formula & space group & functional & result \\
\hline
Rb$_{2}$Y$_{7}$BiO$_{13}$ & No. 2 & ML-r2SCAN shifted to the HSE06 gap & V$_{d}$ 31.7 \\
CuAlPbSe$_{4}$ & No. 82 & ML-r2SCAN & vibrational free energy at 50 K 27.0 meV per atom \\
Sn$_{4}$RuSe$_{2}$O$_{11}$ & No. 164 & ML-r2SCAN+rVV10 & maximum magnetic moment on an individual atom 0.90 Bohr magnetons \\
C$_{10}$H$_{8}$Cl$_{2}$N$_{2}$OPb & No. 5 & ML-r2SCAN+rVV10 shifted to the HSE06 gap & V$_{d}$ 14.7 \\
Sr$_{2}$La$_{2}$Cu$_{3}$O$_{10}$ & No. 139 & ML-r2SCAN & maximum magnetic moment on an individual atom 0.47 Bohr magnetons \\
Hf$_{5}$IrRu$_{6}$ & No. 71 & ML-r2SCAN & D(E$_{F}$) 0.378 per eV per atom \\
GeSi2S6 & C2/c & ML-r2SCAN + spin-orbit coupling & valence-band spin splitting 0.00 meV \\
Al$_{3}$Ir$_{7}$Si$_{6}$ & No. 166 & ML-r2SCAN & energy of the lowest non-ferromagnetic order relative to the ferromagnetic state 0 meV per magnetic atom \\